HgCo2 (Cmce) by ML-HSE06+D3 → estimated bandgap 0.00 eV
Y2Sn3Te6 (P21/c) by ML-HSE06 → estimated bandgap 0.98 eV
La3MgGa2O9 (P-3m1) by ML-HSE06 → estimated bandgap 0.00 eV
La6Mn2Co6SiO20 (P-1) by ML-DD-r2SCANH with spin-orbit coupling → estimated bandgap 1.97 eV
AcPd2Ge2 (I4/mmm) by ML-HSE06 → estimated bandgap 0.00 eV
SrZrSiO5 (C2/c) by ML-HSE06+D3 → estimated bandgap 6.11 eV
Sr2Bi2Se5 (P-3m1) by ML-HSE06 → estimated bandgap 1.31 eV
K3Ra2AmO6 (C2/m) by ML-HSE06 → estimated bandgap 2.63 eV
AgAl3As2Se2 (C2) by ML-HSE06 → estimated bandgap 2.20 eV
LaYb3O4 (P63/mmc) by ML-HSE06 → estimated bandgap 0.00 eV
La4InTe2Se (P2/m) by ML-HSE06 → estimated bandgap 0.00 eV
Cs2CuBiClF11 (Pc) by ML-HSE06 → estimated bandgap 2.70 eV
K2PdSi5S12 (C2/m) by ML-G0W0 with spin-orbit coupling → estimated bandgap 3.33 eV
K4Sm3ScO8 (P21) by ML-HSE06 (remark: 4f levels left out) → estimated bandgap 5.11 eV
BeAl2SnP4 (I-4) by ML-HSEsol → estimated bandgap 1.86 eV
Rb4Ag2SbAs (C2/m) by ML-HSE06 → estimated bandgap 1.69 eV
CsMg4InF15 (Amm2) by ML-HSE06 → estimated bandgap 1.20 eV
CaCdNd4O8 (Pmc21) by ML-HSE06 (remark: 4f levels left out) → estimated bandgap 4.01 eV
Sb2As6S15O5 (P4/nmm) by ML-HSE06 → estimated bandgap 2.60 eV
CrAs3 (Im-3) by ML-HSE06 → estimated bandgap 0.00 eV
Rb4Na2GeBi2S10 (I-42m) by ML-HSE06 → estimated bandgap 2.48 eV
CaMg2Al2N4 (P42/m) by ML-HSE06 → estimated bandgap 3.70 eV
Sr2In2Co6Si5 (P63/mmc) by ML-HSE06 → estimated bandgap 0.00 eV
V4(PO4)3 (C2/c) by ML-HSE06 → estimated bandgap 2.26 eV
KLiLa2Ti4O12 (Pmmm) by ML-HSE06 → estimated bandgap 3.48 eV
Li3Cu2Al5S10 (Pna21) by ML-HSE06 → estimated bandgap 3.84 eV
KCu3TcMoO10 (Cmcm) by ML-HSE06 → estimated bandgap 2.90 eV
Cs2CoVS4 (Fddd) by ML-HSE06 → estimated bandgap 1.72 eV
MgLaCr2O6 (Pmn21) by ML-HSE06 → estimated bandgap 1.01 eV
RaLaAgO3 (Cmcm) by ML-HSE06 → estimated bandgap 3.63 eV
CuRh2Se4 (P4/mmm) by ML-HSE06 → estimated bandgap 0.00 eV
LiMgPO4 (Pna21) by ML-HSE06 → estimated bandgap 7.15 eV